| formula | symmetry | system | functional | remark | result |
|---|---|---|---|---|---|
| InBiHg2Se5 (100) surface | Cmc21 | from the bulk band edges | ML-r2SCAN+rVV10 | - | ionization potential (IP) 5.60 eV |
| amorphous W0.51Si0.49O1.764N0.497 | - | - | ML-r2SCAN+rVV10 | a learned potential made the glass | formation energy per atom -2.19 eV per atom |
| SnPuK2S4 | P2/m | neutral sulfur vacancy, at the S-rich extreme | ML-r2SCAN+rVV10 | - | defect formation energy 2.31 eV |
| Au10PdSn10Mn3 | P-1 | - | ML-r2SCAN | - | ΔE_f -0.15 eV per atom |
| Zn(0001)/rutile-structured SnO2(100) interface | - | - | ML-r2SCAN+rVV10 with HSE06 band edges | - | Schottky barrier to the conduction band -0.60 eV |
| Y3AsSe3 | I4132 | temp. 300 K | ML-r2SCAN | - | κ_lat without phonon-isotope scattering 3.9 W m-1 K-1 |
| C14H10N4O6S | P-1 | - | ML-r2SCAN+rVV10 | - | electron effective mass 7.7 mₑ |
| Nb(110)/ML PtTe2 | - | - | ML-r2SCAN+rVV10 | - | unrelaxed separation energy per unit area 2.02 J/m² |
| Fe2V8Sc3Si5 | P2/m | - | ML-r2SCAN | without LO-TO splitting | highest phonon wavenumber at q = 0 (without LO–TO splitting) 425 cm-1 |
| InAs0.5P0.5/In0.8125Ga0.1875As0.6875P0.3125 on InP(110) | - | - | ML-HSE06+SOC | this method failed a lab check | conduction band step from InAs0.5P0.5 to In0.8125Ga0.1875As0.6875P0.3125 -0.07 eV |
| Li3BSb2 | P21/c | boron vacancy | ML-HSE06 | further charges may be stable | (+/0) thermodynamic transition level above the valence band edge 0.31 eV |
| Ga27As26N | P1 | arsenic interstitial | ML-r2SCAN with HSE06 band edges | further charges may be stable | acceptor ionization energy (0/-) 0.70 eV |